Surrogate-model predictions

compound  symmetry  case  functional  remark  (7+/5+) CTL above the VBM [eV]
monoclinic HfO2  P21/c  I on O's site next to S on O's site  ML-estimated HSE  shallow levels aren't counted  0.66